Estimates, from a fitted model

Columns: ML-estimated band gap energy [eV]; ML-estimated shear modulus [GPa]; ML-estimated nanoindentation hardness [GPa]
K₃B₂PO₇: 6.14 20 3.2
Ba₀.₃Sr₁.₇ZnWO₆: 3.64 57 8.0
RbAg₂TeS₆: 2.05 11 1.4
WFeClO₄: 2.14 25 4.2
F2: 6.13 3.5 0.52
Ca0.01Sr0.99Br2: 6.34 11 0.35
GeSe₀.₄₂S₁.₅₈: 2.97 12 2.0
NiBaSe: 0.96 25 2.6
HoNdW₂O₉: 3.93 53 5.7
CuGa0.3P0.7Se2: 1.44 21 2.7
Co₀.₉Ni₀.₁TiO₃: 2.25 75 7.2
K₃LaCl₆: 6.43 8 0.56
Co2ReNO6: 2.42 27 4.7
CsCa₂P₃O₁₀: 7.15 26 4.3
Sr₂As₂Se₃O₂: 1.93 20 1.9
Na2Ga2HfS6: 2.84 16 2.5